Surrogate-model predictions

LiGa(100) on a Ga₄GeO₈(201̄) substrate | ML-predicted r2SCAN+rVV10 (remark: this method failed a lab check: work of separation) | work of separation (WoS) 0.88 J m⁻²
Mg(0001) on TaN(10−11) (ε-TaN structure) | ML-predicted r2SCAN+rVV10 (remark: this method has passed no lab check, and failed one on pairs that react) | interfacial cleavage energy 2.07 J m⁻²
VIr₃(100) on a TaB₂(0001) substrate | ML-predicted r2SCAN+rVV10 | work of separation (WoS) 6.72 J m⁻²
Nb₃Al₂C(100) on an AgInSe₂(110) substrate | ML-predicted r2SCAN+rVV10 (remark: this method failed a lab check: work of separation) | work of separation (WoS) 2.02 J m⁻²
Ta₂C(011̄1) on a SrNiF₆(112̄0) substrate | ML-predicted r2SCAN+rVV10 (remark: this method failed a lab check: work of separation) | work of separation (WoS) 4.55 J m⁻²
RuAl₂(001) on a ThO₂(111) substrate | ML-predicted r2SCAN+rVV10 | work of separation (WoS) 1.03 J m⁻²
PtCoO₂(011̄2) on a PrOBr(001) substrate | ML-predicted r2SCAN+rVV10 (remark: this method failed a lab check: work of separation) | work of separation (WoS) 0.43 J m⁻²
Fd-3m MgSc2S4(110) on Fm-3m K2Se(110) | ML-predicted r2SCAN+rVV10 | work of separation (WoS) 0.84 J m⁻²
Hf₅Te₄(110) on a Sc₅Si₃(101̄0) substrate | ML-predicted r2SCAN+rVV10 | work of separation (WoS) 1.73 J m⁻²
InNbO₄(111̄) on an YN(100) substrate | ML-predicted r2SCAN+rVV10 | work of separation (WoS) 1.46 J m⁻²
Ni(100) on a V₆Si₅(010) substrate | ML-predicted r2SCAN+rVV10 | work of separation (WoS) 5.13 J m⁻²
Pt₂B(0001) on an ErMg(111) substrate | ML-predicted r2SCAN+rVV10 | work of separation (WoS) 3.94 J m⁻²
CrSb(101̄0) on a cubic SrZrO₃(100) substrate | ML-predicted r2SCAN+rVV10 (remark: this method failed a lab check: work of separation) | work of separation (WoS) 0.65 J m⁻²
MgCu₂(100) on a PtTe(0001) substrate | ML-predicted r2SCAN+rVV10 | work of separation (WoS) 1.36 J m⁻²
Cd(0001)/Y₂Si₂O₇(111) (thortveitite type) interface | ML-predicted r2SCAN+rVV10 (remark: this method failed a lab check: a work of adhesion's change between two substrates) | interfacial cleavage energy 0.55 J m⁻²
P63/mmc Hf2S(0001) on P63/mmc TlInS2(0001) | ML-predicted r2SCAN+rVV10 (remark: this method failed a lab check: work of separation) | work of separation (WoS) 0.83 J m⁻²